# Machine-learning estimates for possibly hypothetical materials (not simulated directly)

Task: estimate the ML-r2SCAN+rVV10 with HSE06 band edges result for orthorhombic SrBi2Ta2O9 (100) deposited on rhombohedral KYS2 (0001), coincidence cell 3.
Answer: valence-band offset (SrBi2Ta2O9 minus KYS2) -3.1 eV

Q: What does ML-r2SCAN+rVV10 with HSE06 band edges give for monoclinic ScTaO4 (110) deposited on cubic Si (111), coincidence cell 4?
A: The valence-band offset (ScTaO4 minus Si) is -4.3 eV.

Q: What does ML-r2SCAN+rVV10 with HSE06 band edges give for monoclinic Ta2O5 (110) deposited on tetragonal Sr4As2O (001)?
A: The valence-band offset (Ta2O5 minus Sr4As2O) is -3.5 eV.

Task: estimate the ML-r2SCAN+rVV10 with HSE06 band edges result for orthorhombic Bi2TeO6 (010) deposited on cubic SiC2N4 (110).
Answer: valence-band offset (Bi2TeO6 minus SiC2N4) -0.5 eV

Task: estimate the ML-r2SCAN+rVV10 with HSE06 band edges result for trigonal CaCd2Sb2 (0001) deposited on rhombohedral RbYS2 (0001).
Answer: valence-band offset (CaCd2Sb2 minus RbYS2) 0.0 eV

Task: estimate the ML-r2SCAN+rVV10 with HSE06 band edges result for Pnma Sr3GeO(010) on I41/a SrAu2O4(100).
Answer: valence-band offset (Sr3GeO minus SrAu2O4) 2.3 eV

Q: What does ML-r2SCAN+rVV10 with HSE06 band edges give for P4mm PbTiO3(100) on I4/mmm Bi2O2Se(103)?
A: The valence-band offset (PbTiO3 minus Bi2O2Se) is -0.6 eV.

Task: estimate the ML-r2SCAN+rVV10 with HSE06 band edges result for orthorhombic LaRhO3 (001) deposited on cubic CdF2 (110).
Answer: valence-band offset (LaRhO3 minus CdF2) 4.1 eV